Predictions of a model fitted to DFT (not calculations).

[ML-r²SCAN+U] RbAg₂FeTa₂O₈ [P3̄] (remark: without LO-TO splitting): ω_max(Γ) = 874 cm^-1
[ML-DFT-r2SCAN] HfSiAs₂O₈ [Cm] (remark: without LO-TO splitting): ω_max(Γ) = 1046 cm^-1
[ML-r²SCAN with HSE06 band edges] Mg₅Se₄S [Immm], F_S, Δμ at the growth limit of lowest defect ΔHf (remark: further charges may be stable): E_form (EF at midgap) = 0.30 eV
[ML-r²SCAN with HSE06 band edges] diamond(100) contacted by Cr₃Ge (remark: this method failed a lab check): n-SBH = 3.85 eV